compound; theory; remark; formation energy [eV/atom]
glassy Si0.72N0.28; ML-DFT (r2SCAN); a learned potential made the glass; -0.3